Surrogate-model predictions

With ML-HSE06, we obtain for a Na_i interstitial beside an extra, interstitial C atom in o-HfO2 (Pca21) a binding energy (positive if they attract) (C_i(0) + Na_i(+1) → C_i–Na_i(+1)) of 0.3 eV.

With estimated HSE06, we obtain for S on O's site next to interstitial N in rutile TiO2 (remark: shallow levels aren't counted) a +1/0 charge-state transition energy above the VBM of 2.04 eV.

Calculations on the Ba_Ga-O_N pair in wurtzite GaN with estimated HSE06 yield a binding energy associated with Ba_Ga(0) + O_N(+1) → Ba_Ga–O_N(+1) of 0.95 eV.

With surrogate HSE06, we obtain for a single Si atom replacing O and one Cl atom in place of a host O atom on neighbouring sites in monoclinic ZrO2 a binding energy of the pair in charge state -2 of 0.55 eV.

Calculations on Na on Cu's site next to interstitial C in cuprite Cu2O with surrogate HSE06 yield a pair binding energy for a Fermi level at mid-gap of 0.46 eV.

With surrogate HSE06, we obtain for N substituting for O next to S replacing an O atom in rutile GeO2 (remark: shallow levels aren't counted) a ε(+4/+3) referenced to the valence band edge of 0.28 eV.

With ML-HSE06, we obtain for one Sb atom in place of a host Al atom next to one Na atom in an interstitial position in theta-Al2O3 (C2/m) (remark: shallow levels aren't counted) an energy of the +1/-1 transition above the valence band top of 5.48 eV.

Calculations on Br migration by the interstitial mechanism in ZnTe (F-43m) (zinc-blende, charge -1) with ML-r2SCAN yield a migration energy of 1 eV.